PbTiO3/LaAl0.5Y0.5O3 heterojunction on a (001) CaHfO3 substrate / an ML model of a dielectric-dependent hybrid + SOC (remark: this method failed a lab check) / valence band offset (PbTiO3 relative to LaAl0.5Y0.5O3) 1.19 eV
Ca0.5Pb0.5TiO3/Sr0.5Pb0.5Sn0.75Ge0.25O3 heterojunction on a (001) SrGeO3 substrate / an ML model of a dielectric-dependent hybrid + SOC (remark: this method failed a lab check) / valence band offset (Ca0.5Pb0.5TiO3 relative to Sr0.5Pb0.5Sn0.75Ge0.25O3) 0.74 eV
KTa0.5Nb0.5O3/Sr0.5Pb0.5HfO3 on BaSn0.5Ti0.5O3(001) / an ML model of a dielectric-dependent hybrid + SOC (remark: this method failed a lab check) / valence band offset (KTa0.5Nb0.5O3 relative to Sr0.5Pb0.5HfO3) -0.77 eV
LaScO3/Sr0.5Pb0.5SnO3 heterojunction on a (001) BaTiO3 substrate / an ML model of a dielectric-dependent hybrid + SOC (remark: this method failed a lab check) / valence band offset (LaScO3 relative to Sr0.5Pb0.5SnO3) -0.45 eV
SrTiO3/Sr0.5Pb0.5Zr0.25Hf0.75O3 heterojunction on a (001) BaZrO3 substrate / an ML model of a dielectric-dependent hybrid + SOC (remark: this method failed a lab check) / valence band offset (SrTiO3 relative to Sr0.5Pb0.5Zr0.25Hf0.75O3) -0.11 eV
KTa0.5Nb0.5O3/Y0.5Bi0.5GaO3 heterojunction on a (001) K0.5Ag0.5NbO3 substrate / an ML model of a dielectric-dependent hybrid + SOC (remark: this method failed a lab check) / valence band offset (KTa0.5Nb0.5O3 relative to Y0.5Bi0.5GaO3) -0.85 eV
K0.5Ag0.5SbO3/YInO3 on Ba0.5Sr0.5ZrO3(001) / an ML model of a dielectric-dependent hybrid + SOC (remark: this method failed a lab check) / valence band offset (K0.5Ag0.5SbO3 relative to YInO3) 0.43 eV
K0.5Ag0.5NbO3/PbSn0.75Ti0.25O3 heterojunction on a (001) SrHf0.5Sn0.5O3 substrate / an ML model of a dielectric-dependent hybrid + SOC (remark: this method failed a lab check) / valence band offset (K0.5Ag0.5NbO3 relative to PbSn0.75Ti0.25O3) -0.24 eV